Rough figures, taken from calculations and perturbed at random

monoclinic HfO2, Ca substituting for Hf and an interstitial H atom on neighbouring sites / approximate HSE06 (remark: the host may rearrange around Ca_Hf–H_i(+2); the host may rearrange around Ca_Hf(0)) / charge-conserving binding energy for Ca_Hf(0) + H_i(+1) + h⁺ → Ca_Hf–H_i(+2) 0.23 eV